Estimates, from a fitted model

# ML-estimated bulk modulus [GPa]; ML-estimated volume per atom [Å³]; ML-estimated Debye θ [K]; ML-estimated Young's modulus [GPa]; ML-estimated rigidity [gigapascals]
Sc0.62Zr0.4F3.38: 64 15.51 450 111 43.5
Y4O3: 118 16.72 420 166 66
Hf2O: 188 15.24 370 255 103
Si0.81Ge0.09Se3: 13.7 27.9 160 20.3 8.1
CaZn2Bi2: 47.2 27.2 190 44.2 17.6
Nb2Co2O7 [C2/c]: 162 11.27 470 171 64
Ca3.44Mg0.987Fe0.01Mn0.002C2O3.561: 87 14.47 520 115 46.7
FeCoO2: 164 10.51 460 151 57